Machine-learning estimates, not calculations

indium (001) [I4/mmm] grown on NdHg (111) [Pm3̄m] / estimated r2SCAN+rVV10 / ideal work of separation (W_sep) 1.72 J/m²
silver subfluoride (101̄0) [P3̄m1] grown on hafnium ditelluride (0001) [P3̄m1] / estimated r2SCAN+rVV10 / ideal work of separation (W_sep) 0.66 J/m²